Estimates for ideal, clean interfaces

Compound & Theory & Remark & Work of separation [J/m²] \\
\hline
BaTiO₃(010) [Amm2]/ScAlN₂(100) [Pmc2₁] [wurtzite (11-20)] stack & ML-estimated r²SCAN+rVV10 & - & 2.04 \\
Ti₈C₅(0001) [R-3m]/LaGaO₃(110) [Pnma] stack & ML-estimated r²SCAN+rVV10 & this method failed a lab check: work of separation & 3.03 \\